Values estimated by a neural network for real and hypothetical materials (not first-principles results).

- Ti2Ga3/GaAs (100) metal-semiconductor junction: ML-r2SCAN with HSE06 band edges (remark: this method failed a lab check) n-SBH 0.5 eV